In YGePt the ML-estimated Debye characteristic temperature is 401 K at room temperature.

Typical ML-estimated bulk modulus of B2RuSe5: 39 GPa

Datasheet — KAu(CTe)2
ML-estimated maximum zone-centre phonon frequency ........ 1240 wavenumbers

Bi2O2.57S0.43 -> ML-estimated bandgap: 2.3 eV

Properties of Ca3SnTe
ML-estimated coefficient of thermal conductivity: 1.68 W/(m K)

Students should remember that K5Sn0.9Si0.1As3 has an ML-estimated band gap energy of 0.93 electronvolts.

At 300 K, HfS1.74Te0.26 has an ML-estimated thermal conductivity of 2.96 W/mK.

The ML-estimated Young modulus of HfSnO3 is 90 gigapascals.